Compound  Space group  Theory  Mean electron effective mass [m_e]
CdCa₄O₅  I4̄m2, No. 119  ML-HSE06 with spin-orbit coupling where it matters, over all directions  0.4
KBi(SO₄)Cl₂  P2₁2₁2₁, No. 19  ML-r2SCAN  3
olivine-type Tm₂ZnS₄  -  ML-r2SCAN  0.7
KAg₂YV₂S₈  P3̄, No. 147  ML-r²SCAN+U  3
Lu₂ZnO₄  P6₃/mmc, No. 194  ML-r2SCAN  0.4
CaZr₂O₅  Pnma, No. 62  ML-HSE06 with spin-orbit coupling where it matters, over all directions  1.1
CsBa₈LiCdBi₅Br₅  Pmm2, No. 25  ML-r²SCAN+rVV10  0.4
MnMoF₆  Fm3̄m, No. 225  ML-r²SCAN+U  8
Mg₆Bi₃As  R3̄, No. 148  ML-r2SCAN  0.11
NbSeSCl₂  C2/m, No. 12  ML-r²SCAN+rVV10  1.4
NH₄TiAs₃S₆  R3, No. 146  ML-r2SCAN  2.2
Cs2TcI6  Fm-3m  ML-r²SCAN+rVV10  1.4
GeNb₂O₇  Cm, No. 8  ML-r2SCAN  1.1
Rb₂TiH₃  C2/c, No. 15  ML-r2SCAN  1.5
ZnPO3F  P-1  ML-r2SCAN  0.5
RbPbPS4  Pnma  ML-r²SCAN+rVV10  0.8